Estimates, from a fitted model

For each compound: ML-estimated hardness [GPa]; ML-estimated formation enthalpy [eV/atom]; ML-estimated highest phonon frequency [cm⁻¹]; ML-estimated bulk modulus [gigapascals]; ML-estimated melting point [K]
ScSi2Ru2, 10, -0.85, 465, 175, 2122
Ga2O8Ti3, 11, -2.85, 744, 177, 1875
Mn5PdSn3, 3.1, -0.21, 232, 68, 1232
Ti1.6Co1.4, 5.1, -0.41, 263, 156, 1683
Ni0.388Fe0.582Sb1.99As0.02O4, 3.2, -1.45, 733, 56, 1080
Immm Er3Sn4Pd4, 4.2, -0.92, 201, 102, 1546
Bi2SeS5, 1.3, -0.27, 422, 31.2, 840
Zn2CO4, 4.3, -1.74, 1548, 101, 1260
Ta0.6Co2.4, 7.2, -0.16, 319, 218, 1697
CrAg5Ir4, 2.4, 0.18, 229, 178, 1477
Ta0.98Nb0.02S3, 3.4, -0.98, 511, 47.2, 1433
Mn2CoB2, 13, -0.38, 696, 201, 1727
CPd, 6.7, 0.23, 1075, 170, 1426
P63/mmc Ti0.9Ge2.1, 5.7, -0.45, 303, 122, 1380
Bi4HfCl3, 1.0, -0.83, 226, 31.1, 784
SmRuC2, 10, -0.32, 1002, 176, 1984
EuLaAgS3, 1.8, -1.92, 263, 56, 1557
Na2LiGdPbS4, 1.7, -1.44, 355, 39.4, 1296
GdFeO4, 8, -2.38, 720, 135, 1602
TaSbNbWMo, 6.1, -0.21, 271, 189, 2100
Sb0.25P0.75, 3.9, -0.03, 426, 37.7, 937
Ti0.5W0.5C, 29, -0.61, 723, 330, 3123
Pbca BiPtS, 3.2, -0.36, 301, 102, 1134
SrFe2, 3.3, 0.17, 255, 60, 1184
Ho3TaInW5, 6.1, -0.09, 248, 147, 2074
Ti6.6Co6.4, 4.3, -0.43, 240, 158, 1774
Ti0.58W0.42C, 34, -0.66, 719, 311, 3122
Ca5Ge4, 3.5, -0.66, 256, 50, 1457
BaTi4Cu3O12, 9, -2.61, 743, 177, 1755
CrC4, 33, 0.16, 1272, 193, 2036
SmTlSnS3, 1.3, -1.22, 270, 38.1, 1220
Pd0.96Pt0.02Bi1.02Ag0.03Te0.0376Se0.9024S0.02, 2.8, -0.39, 210, 82, 992